Rough figures, taken from calculations and perturbed at random.

We report the approximate r2SCAN (Ansatz, on VASP's structure, k points: 4) electron injection barrier shift for S for Ge in plane 3 (site 3, with 3 Ge and 1 Si as neighbours) at a contact of amorphous Ti0.62(Si,Ge)0.38 on Si0.5Ge0.5, sample 4 as -0.40 eV.
Approximate r2SCAN (VASP, relaxed) puts the electron injection barrier shift for S_Ge in the film at the a-Ti0.50Ge0.50/Ge interface (sample 2, site 9, neighbors: 6 Ti, 2 Ge) at -0.02 eV.
Approximate r2SCAN (VASP, relaxed) electron injection barrier shift for As for Si in the film (site 1, with 1 Ti and 3 Si as neighbours) at a contact of amorphous Ti0.50Si0.50 on Si, sample 4: 0.06 eV.
Checked the approximate r2SCAN (Ansatz, on VASP's structure, k points: 4, spin orbit: False) electron injection barrier shift for S in a void of the film (site 3, with 1 Hf and 5 Si as neighbours) at a contact of amorphous Hf0.50Si0.50 on Si, sample 4 and got about -0.16 eV.
In the approximate HSE06 + SOC description of the boron dopant replacing silicon at site 8 of atomic plane 5 (coordinated by 4 Si) at the interface between silicon and amorphous Ti0.50Si0.50, wide sample 1, the electron injection barrier shift is about 0.47 eV.
Approximate r2SCAN (VASP, relaxed) electron injection barrier shift for Se for Si in plane 4 (site 1, with 1 Ge and 3 Si as neighbours) at a contact of amorphous Ti0.33(Si,Ge)0.67 on Si0.5Ge0.5, sample 4: about -0.5 eV.
The predicted electron injection barrier shift for the In-doped a-Ti0.50Si0.50/Si contact (sample 17, dopant on Si site 1 in plane 2, with 4 Si neighbors), using approximate HSE06 + SOC, is 0.04 eV.
The electron injection barrier shift obtained with approximate r2SCAN (VASP, relaxed) for the As-doped a-Ni0.50Si0.50/Si contact (sample 3, dopant on Si site 1 in plane 2, with 4 Si neighbors) is -0.53 eV.
For sample 3 of the a-Ti0.62(Si,Ge)0.38/Si0.5Ge0.5 contact stack with As-for-Si substitution at film site 1 (next to 4 Ti and 3 Ge), the electron injection barrier shift expected from approximate HSE06 + SOC is -0.18 eV.
Checked the approximate r2SCAN (VASP, relaxed) electron injection barrier shift for the As-for-Si substitution in layer 5 of a-Ti0.33(Si,Ge)0.67/Si0.5Ge0.5 interface sample 4 (site 1, NN: 1 Ge + 3 Si) and got about -0.70 eV.
The approximate r2SCAN (Ansatz, on VASP's structure) value of the electron injection barrier shift for B_i in the a-Co0.50Si0.50 layer of a contact to Si (site 1, coordination 1 Co + 3 Si, sample 1) is -0.2 eV.
Question: For the Ge-site B impurity in an a-Ti0.33(Si,Ge)0.67 film contacting Si0.5Ge0.5 (site 1 of sample 2, coordination shell of 1 Ti and 4 Ge), what is the electron injection barrier shift in approximate HSE06 + SOC? Answer: about 0.06 eV.
Approximate HSE06 (VASP, unrelaxed) predicts the electron injection barrier shift for In for Si in plane 3 (site 1, with 2 Ge and 2 Si as neighbours) at a contact of amorphous Ti0.62(Si,Ge)0.38 on Si0.5Ge0.5, sample 1 to be about 0.51 eV.
With exchange and correlation described by approximate r2SCAN (Ansatz, on VASP's structure), the electron injection barrier shift for the P-doped a-Pt0.50Si0.50/Si contact (sample 3, dopant on Si site 1 in plane 3, with 4 Si neighbors) is about -0.52 eV.
With exchange and correlation described by approximate r2SCAN (VASP, relaxed), the electron injection barrier shift for carbon replacing silicon at site 3 (surrounded by 1 Pt and 3 Si) in atomic plane 1 of sample 1 of an amorphous Pt0.50Si0.50 contact on silicon is 0.07 eV.
The electron injection barrier shift that approximate HSE06 + SOC assigns to the P-doped a-Hf0.50Si0.50/Si contact (sample 3, dopant on Si site 1 in plane 4, with 4 Si neighbors) is -0.58 eV.
[approximate HSE06 + SOC] The electron injection barrier shift for the arsenic interstitial at site 1 (1 Ti, 3 Ge and 4 Si neighbours) in an amorphous Ti0.50(Si,Ge)0.50 contact layer on Si0.5Ge0.5 (sample 14) is about 0.0 eV.
The approximate r2SCAN (VASP, unrelaxed) number for the electron injection barrier shift of gallium replacing silicon at site 2 (surrounded by 1 Ti and 4 Si) in atomic plane 2 of sample 7 of an amorphous Ti0.50Si0.50 contact on silicon is about 0.37 eV.
